Ba2Au2Ga3 (C2/m), (20-1) surface / ML-r2SCAN meta-GGA / γ$_{surf}$ 0.59 J/m^2
Te6S3O20 (Pm) / ML-r2SCAN meta-GGA / estimated band-gap energy 3.57 eV
TeSe$_{3}$ (P2$_{1}$/m, monoclinic), H$_{\mathrm{i}}$ / ML-r²SCAN+rVV10 with HSE06 band edges (remark: further charges may be stable) / (+/0) level relative to the valence band maximum 0.39 eV
ZnGeO3 (C2/c), interstitial O / ML-HSE06 hybrid DFT (remark: further charges may be stable) / (+/0) level relative to the valence band maximum 0.99 eV
cuprous oxide (111) (Pn$\bar{3}$m) contacted by YZn(111) (Pm$\bar{3}$m) / ML-r²SCAN+rVV10 with HSE06 band edges (remark: this method failed a lab check) / electron injection barrier 0.52 eV
amorphous Al1O1.09N0.27 on SiGe / ML-r²SCAN with hybrid band edges (remark: a learned potential made the glass; this method failed a lab check) / CBO (Al$_{1}$O$_{1.09}$N$_{0.27}$ relative to SiGe) 1.78 eV
Ga$_{8}$Fe$_{6}$Ru$_{9}$W$_{2}$ intermetallic (P4/mmm, tetragonal) / ML-r2SCAN meta-GGA / estimated band-gap energy 0.00 eV
barium tritelluride (001) (P$\bar{4}$2$_{1}$m)/manganese dioxide (100) (P4$_{2}$/mnm) stack / ML-r²SCAN+rVV10 (remark: this method failed a lab check) / work of separation 0.89 J/m^2